Neural-network predictions.

ML-r2SCAN meta-GGA run on crystalline MoTi/a-SiO2 interface (remark: a learned potential made the glass) finished: unrelaxed work of separation = 2.87 J m-2
ML-r2SCAN meta-GGA run on MgTe (Fm-3m), neutral Mg vacancy, Mg-rich limit finished: ΔE_f = 3.24 eV
ML-r2SCAN meta-GGA run on Co-Fe-B-Zr metallic glass (25 at.% Fe, 8 at.% B and 8 at.% Zr, balance Co) (remark: a learned potential made the glass) finished: energy of formation = 0.01 eV/atom
ML-r2SCAN meta-GGA run on amorphous Al66W22Ca12 oxide (remark: a learned potential made the glass) finished: ε_s = 9.3